Output of a DFT surrogate for materials that may not exist (not first-principles results).

ML-r2SCAN+rVV10 gives the (100) surface of CdZnSe2 (Pna21) a γ_surf of 0.45 J/m^2.

ML-r2SCAN meta-GGA gives the (100) surface of Yb2PdAl4Ge2 (I4/mmm) a γ_surf of 1.20 J/m^2.